1. Au(111) on Al2SiO5(101) (andalusite structure): ML-r2SCAN+rVV10 (remark: this method failed a lab check) separation work 0.5 J/m^2